Surrogate-model predictions for materials that may not exist (not first-principles results).

compound  space group  case  theory  remark  result
C14H14AgLi5O3  P3  Ag migration by the vacancy mechanism, charge: 1, path: the easiest  ML-HSE06 on a learned potential's paths  -  diffusion barrier 1.1 eV
monoclinic CuCa2V2O8  P2_1/c, No. 14  temperature: 300 K  ML-r2SCAN  -  phonon thermal conductivity of the isotopically pure crystal 2.5 W/m·K
orthorhombic Bi2O3  Pbca, No. 61  neutral vacant bismuth site, under bismuth-rich conditions  ML-r2SCAN  -  formation energy E_f 5.3 eV
non-crystalline 50.4In2O3–22.4ZnO–17.6SnO2–9.6Ga2O3 (mol%)  -  -  ML-r2SCAN+rVV10  a learned potential made the glass  gravimetric density 6.6 g/cm3
Cu3Au(111)/1L InSe contact  -  -  ML-r2SCAN+rVV10  -  rigid work of separation 0.7 J m⁻²
tetragonal NbP(001) on top of cubic InP(110)  -  -  ML-r2SCAN+rVV10 with HSE06 band edges  this method failed a lab check  electron Schottky barrier 0.6 eV
TiNi2Ga on InGaAs2(001)  -  -  ML-r2SCAN with HSE06 band edges  this method failed a lab check  electron Schottky barrier -0.2 eV
SrSm2HfO7  Cm  at 300 K  ML-r2SCAN  -  phonon thermal conductivity of the isotopically pure crystal 5 W/m·K
monoclinic Zn(BF4)2  C2/m, No. 12  -  ML-r2SCAN and r2SCAN+rVV10  -  ε_inf 1.9
KLuMg6S8  Fm-3m  Mg migration by the vacancy mechanism, charge: 2, path: the easiest  ML-HSE06 on a learned potential's paths  -  diffusion barrier 1.0 eV
non-crystalline Sn10Te61S29  -  -  ML-r2SCAN+rVV10  a learned potential made the glass  formation energy E_f 0.0 eV/atom
P21/c TaON(100) on P2/c GdTaO4(001)  -  -  ML-r2SCAN+rVV10 with HSE06 band edges  4f levels left out  ΔEv (TaON relative to GdTaO4) 1.4 eV
Sr3Ru2Sn7  P21  (001) surface  ML-r2SCAN  -  work function φ 3.5 eV
orthorhombic Ca2CuGa3  Pmm2, No. 25  (112) surface plane  ML-r2SCAN  -  work function φ 3.5 eV
orthorhombic BaMoSn3  Cmmm, No. 65  -  ML-r2SCAN  -  ΔEf -0.2 eV/atom
monoclinic CaTa4Fe4Ge2N6  Pm, No. 6  (001) surface plane  an ML model of the study of adsorption in HSE06 (starting from r2SCAN's structures)  -  ΔE_N* (HSE06) 0.4 eV
non-crystalline 70PbO–19SiO2–11ZrO2 (mol%)  -  -  ML-r2SCAN with HSE06's shift  a learned potential made the glass; this method failed a lab check  predicted E_Tauc 3.1 eV
SrCu3Ga2Sb2O12  Pn-3  -  ML-r2SCAN  -  ΔEf -1.7 eV/atom
non-crystalline 78.5ZnO–10.5Ta2O5–11ZrO2 (mol%)  -  -  ML-r2SCAN+rVV10  a learned potential made the glass  Young's modulus E 97 GPa
Td-MoTe2/1L ZrSe3 contact  -  -  ML-r2SCAN+rVV10 with HSE06 band edges  this method failed a lab check  electron Schottky barrier 0.4 eV
GaAs/GaP interface, (001) orientation, at the in-plane lattice constant of GaAs  -  -  ML-HSE06 with spin–orbit coupling  this method failed a lab check  ΔEv (GaAs relative to GaP) 0.3 eV
La2Ge3Si  Imm2  -  ML-r2SCAN  -  ΔEf -0.7 eV/atom
CuPd(110) on WO3(−101) (monoclinic tungsten trioxide structure)  -  -  ML-r2SCAN+rVV10 with HSE06 band edges  -  electron Schottky barrier 0.1 eV
cubic RbCdAs  P2_13, No. 198  -  ML-r2SCAN  -  r2SCAN electronic dielectric constant 9
tetragonal ZnFeAg4Pd18Rh3  P4/nmm, No. 129  neutral vacant iron site, under iron-rich conditions  ML-r2SCAN  -  formation energy E_f 2.0 eV
amorphous Hf70Nb20Si10 oxide  -  -  ML-r2SCAN+rVV10  a learned potential made the glass  formation energy E_f -3.5 eV/atom
tetragonal CaPrC2  P4/mmm, No. 123  -  ML-r2SCAN  -  ΔEf -0.1 eV/atom
Ac12MgNi3O8  R-3m  (0001) surface  ML-RPBE  -  RPBE ΔE_ads(*O) -2.4 eV
monoclinic BaGa(PO4)2  C2/m, No. 12  (11-2) surface plane  ML-r2SCAN  -  surface energy 0.5 J m⁻²
non-crystalline Si78C22 (2.224 g/cc)  -  -  ML-r2SCAN+rVV10  a learned potential made the glass  Young's modulus E 121 GPa
tetragonal GeO2(100)/monoclinic LuNbO4(010) heterointerface  -  -  ML-r2SCAN+rVV10 with HSE06 band edges  -  ΔEv (GeO2 relative to LuNbO4) -0.5 eV
Cs2PdF4  P21  -  ML-HSE06  -  ε_inf 2.3